Neural-network predictions for real and hypothetical materials

With ML-r2SCAN meta-GGA, we obtain for BaF3 in P21/m a m*_DOS,h of 11.8 m₀.